ML estimates for possibly hypothetical materials (not first-principles results):

ML-DFT (r2SCAN) run on Ba₂NaAl₂Sn₂H₃ (C2, #5) finished: estimated minimum vertical band gap in the presence of SOC = 0.91 eV
ML-r2SCAN+rVV10 run on trigonal SrMg₂Sb₂(101̄1) on rhombohedral Al₂O₃(0001) finished: shortest distance across the interface = 2.10 Å
ML-r2SCAN + spin-orbit coupling run on N₂SSe₂ (C2/m, #12) finished: r2SCAN gap with SOC = 0.98 eV
ML-DFT (r2SCAN) run on LaZrIr (Pnma) finished: volume-specific absorption cross-section σ_abs/V of a small sphere in H₂O (700–1350 nm) = 6.14 μm²/μm³
ML-DFT (r2SCAN) run on DyNiPdAl (P3̄m1, #164) finished: reflectivity (633 nm) = 56.8 %
ML-r2SCAN+rVV10 run on film of Ir(001) on RuO₂(110) finished: equilibrium interfacial distance d0 = 1.46 Å
ML-DFT (r2SCAN) run on ZnIn₈P₂ (Cmmm, #65) finished: energy of formation including the spin-orbit interaction = -0.01 eV per atom
ML-hybrid DFT (HSE06) run on BaPb₂O₃ (I4₁/amd, #141), (001) surface, from the bulk band edges finished: E_vac − E_CBM = 2.01 eV